Estimates, from a fitted model

# ML-estimated band gap [eV]
Mn₀.₈Co₀.₂Te is 1.22
Lu₀.₅₁Yb₀.₄₉VO₄ is 3.64
Ti₀.₆Hf₀.₄S₂ is 0.97
Sc0.08Sb1.92WO6 is 2.57
GaTlO2 is 3.16
strontium nitride is 0.99
Na₄GeBr₆ is 3.74
Al0.4As0.6Ga0.8Sb0.2 is 0.96
K₂LiAlP₂ is 2.22
orthorhombic La₂FeNbO₇ (#74) is 2.16
CuNiC₄N₃.₉₉O₀.₀₁ is 2.64
Rb3Sm2Cl8.82F0.18 is 5.92
antimony phosphide is 0.82
Ho₀.₅Y₀.₅B₃O₆ is 7.01
LaMoN₃ is 1.08
Ag₂GaSi₄O₁₀Cl is 4.48
Ag2HgSnSSe3 is 0.99
Sr₂LaGa₃O₈ is 4.65
RbAg₀.₁H₀.₉O is 3.42
Ba(PF₆)F is 10.10
GaBiS₃ is 1.83
AgCrSiSe₄ is 1.15
Rb2Si0.2Ge0.8Mo3O8 (P63mc) is 1.94
CsZn4(BO3)3 is 3.20